Rough figures, taken from calculations and perturbed at random.

The approximate DFT (r2SCAN) value of the E_seg (from bulk Si) for O_i at the Ge/Si(110) heterointerface (impurity sheet density 1.59×10¹⁴ cm⁻²) is about 0.0 eV.
If approximate hybrid DFT (HSE06) is used for Cl as an interstitial at the interface of Si0.5Ge0.5 on Si(110) (1.19×10¹⁴ per cm²) (remark: the alloy is an ordered stand-in), the resulting energy to transfer the dopant from the Si0.5Ge0.5 interior to the interface is about 0.08 eV.
Question: For Fe replacing Al or Ga at the interface of AlAs grown on GaAs(001) (impurity sheet density 1.56×10¹⁴ cm⁻²), what is the energy to transfer the dopant from the AlAs interior to the interface in approximate hybrid DFT (HSE06)? Answer: about 0.02 eV.
Our approximate DFT (r2SCAN) estimate of the E_seg (from bulk Ge) for an interfacial Ga_Ge or Ga_Si defect in the Ge/Si(001) heterostructure (impurity sheet density 1.69×10¹⁴ cm⁻²) is about 0.04 eV.
In the case of AlN on (0001) GaN with Bi substitution for N at the interface (impurity sheet density 0.71×10¹⁴ cm⁻²), the energy to transfer the dopant from the AlN interior to the interface from approximate DFT (r2SCAN) is -1.81 eV.
Method: approximate DFT (r2SCAN); property: energy to transfer the dopant from the In0.25Ga0.75As interior to the interface; structure: Sn replacing Ga or In at the interface of In0.25Ga0.75As grown on GaAs(001) (impurity sheet density 0.78×10¹⁴ cm⁻²); value: 0.1 eV.
For substitutional Sn on Ge or Si sites at the Si0.5Ge0.5/Si(111) interface (impurity sheet density 1.95×10¹⁴ cm⁻²) (remark: the alloy is an ordered stand-in), the approximate DFT (r2SCAN) energy to transfer the dopant from the Si0.5Ge0.5 interior to the interface is about -0.07 eV.
The approximate hybrid DFT (HSE06) prediction for the energy to transfer the dopant from the In0.5Al0.5As interior to the interface of Mn replacing Al or In at the interface of In0.5Al0.5As grown on InP(001) (impurity sheet density 1.43×10¹⁴ cm⁻²) is about 0.03 eV.
For substitutional Se on Ge or Si sites at the Si0.75Ge0.25/Si(110) interface (impurity sheet density 1.19×10¹⁴ cm⁻²) (remark: the alloy is an ordered stand-in), the energy to transfer the dopant from the Si0.75Ge0.25 interior to the interface at the approximate hybrid DFT (HSE06) level of theory is 0.07 eV.
